Estimates for ideal, clean interfaces

1. Sr₂Nb₂O₇ (010) (Cmc2₁) on top of GdScO₃ (100) (Pnma): surrogate r²SCAN+rVV10 work per unit area to separate the interface into two free surfaces 1.31 J m⁻²